Compound & Symmetry & Functional & c-axis refractive index at 589 nm \\
\hline
orthorhombic La3SbO7 & Cmmm & ML-r2SCAN shifted to the HSE06 gap & 2.0 \\